Estimates for ideal, clean interfaces

Crystal; Theory; Remark; Ideal work of separation [J m-2]
rutile-type IrO₂(100) on a cubic perovskite SrMnO₃(110) substrate; estimated r2SCAN+rVV10; this method failed a lab check: work of separation; 2.93
tetragonal ZrAl₃(001) on a tetragonal Pt₂Si(112) substrate; estimated r2SCAN+rVV10; -; 3.42